Machine-learning estimates for possibly hypothetical materials:

We ran ML-r2SCAN meta-GGA on the ZrO<sub>2</sub>–crystalline Hf<sub>3</sub>Al interface (remark: a learned potential made the glass; this method failed a lab check) and found that its Φ<sub>m</sub>,eff is 3.60 eV.
We ran ML-r2SCAN meta-GGA on Mo3V on amorphous SiO2 (remark: a learned potential made the glass; this method failed a lab check) and found that its Φ<sub>m</sub>,eff is 3.99 eV.
When the ZrO<sub>2</sub>–Fe<sub>3</sub>Tc interface, with 2 O/nm² at the interface is calculated with ML-r2SCAN meta-GGA (remark: a learned potential made the glass; this method failed a lab check), the Φ<sub>m</sub>,eff is 4.42 eV.
We ran ML-r2SCAN meta-GGA on Y3Si on amorphous ZrO2 (remark: a learned potential made the glass; this method failed a lab check) and found that its Φ<sub>m</sub>,eff is 3.55 eV.
When the SiO<sub>2</sub>–crystalline VWN<sub>2</sub> interface is calculated with ML-r2SCAN meta-GGA (remark: a learned potential made the glass; this method failed a lab check), the Φ<sub>m</sub>,eff is 3.87 eV.
We ran ML-r2SCAN meta-GGA on the ZrO<sub>2</sub>–crystalline MoWC<sub>2</sub> interface, with 7 O/nm² at the interface (remark: a learned potential made the glass; this method failed a lab check) and found that its Φ<sub>m</sub>,eff is 4.39 eV.
We ran ML-r2SCAN meta-GGA on Ni3Mn on amorphous ZrO2 (remark: a learned potential made the glass; this method failed a lab check) and found that its Φ<sub>m</sub>,eff is 4.34 eV.
When the HfO<sub>2</sub>–crystalline LaMo interface is calculated with ML-r2SCAN meta-GGA (remark: a learned potential made the glass; this method failed a lab check), the Φ<sub>m</sub>,eff is 3.33 eV.
We ran ML-r2SCAN meta-GGA on the ZrO<sub>2</sub>–MnOs interface (remark: a learned potential made the glass; this method failed a lab check) and found that its Φ<sub>m</sub>,eff is 4.40 eV.
We ran ML-r2SCAN meta-GGA on the Al<sub>2</sub>O<sub>3</sub>–crystalline Pd<sub>3</sub>Tc interface (remark: a learned potential made the glass; this method failed a lab check) and found that its Φ<sub>m</sub>,eff is 4.98 eV.
We ran ML-r2SCAN meta-GGA on the Al<sub>2</sub>O<sub>3</sub>–crystalline RuTiC<sub>2</sub> interface, with 2 O/nm² at the interface (remark: a learned potential made the glass; this method failed a lab check) and found that its Φ<sub>m</sub>,eff is 4.07 eV.
We ran ML-r2SCAN meta-GGA on the HfO<sub>2</sub>–NiLa interface (remark: a learned potential made the glass; this method failed a lab check) and found that its Φ<sub>m</sub>,eff is 3.32 eV.